Rough figures, taken from calculations and perturbed at random.

For TiN(100) deposited on Ba4Sb2O(001) (remark: this method failed a lab check: a barrier's change between two metals on one substrate), approximate r2SCAN+rVV10 with HSE06 band edges gives the p-type barrier height as 1.2 eV.
The p-type barrier height obtained with approximate r2SCAN+rVV10 with HSE06 band edges for 1L BiOI supported on NbN(100) (remark: this method failed a lab check: a barrier's change between two contacts, against spectra) is 2.59 eV.
Based on approximate r2SCAN+rVV10 with HSE06 band edges, the p-type barrier height for 1L WSe2 supported on Ir(110) (remark: this method failed a lab check: a barrier's change between two contacts, against spectra) is estimated at 0.68 eV.
Going by approximate r2SCAN with HSE06 band edges, the p-type barrier height for Ni2B on ZnO(10-10) (remark: this method failed its lab check) should be 2.90 eV.
The value we adopt for the approximate r2SCAN with HSE06 band edges p-type barrier height of TiNi2Ga/c-BN(001) (remark: this method failed its lab check) is 2.5 eV.
For reference, the approximate r2SCAN with hybrid band edges valence band offset (semiconductor relative to the insulator) for an Al0.5Si0.5O1.27N0.32/GaN stack (remark: a learned potential made the glass) is 0.85 eV.
Checked the approximate r2SCAN+rVV10 with HSE06 band edges p-type barrier height for Cr2AlC(0001) deposited on ScAlN2(100) [wurtzite (11-20)] (remark: this method failed a lab check: a barrier's change between two metals on one substrate) and got about 3.5 eV.
The p-type barrier height that approximate r2SCAN+rVV10 with HSE06 band edges assigns to 1L PtTe2 supported on ZrSiS (remark: this method failed a lab check: a barrier's change between two contacts, against spectra) is about -0.3 eV.
The predicted p-type barrier height for La/Si(111), using approximate r2SCAN with HSE06 band edges, is 0.83 eV.
Approximate r2SCAN+rVV10 with HSE06 band edges predicts the p-type barrier height for Pd7Se4(100) deposited on Ag2ZnSnS4(103) (remark: this method failed a lab check: a barrier's change between two metals on one substrate) to be about 1.3 eV.
For reference, the approximate r2SCAN+rVV10 with HSE06 band edges p-type barrier height for PrCd(100) deposited on SrMoO4(001) (remark: this method failed a lab check: a barrier's change between two metals on one substrate; 4f levels left out) is about 4.63 eV.
With exchange and correlation described by approximate r2SCAN+rVV10 with HSE06 band edges, the p-type barrier height for LaZn(100) deposited on TlBiS2(10-14) (remark: this method failed a lab check: a barrier's change between two metals on one substrate) is about 0.73 eV.
For Nb2Se3(10-1) deposited on Lu2O3(100) (remark: this method failed a lab check: a barrier's change between two metals on one substrate), the p-type barrier height expected from approximate r2SCAN+rVV10 with HSE06 band edges is about 4.3 eV.
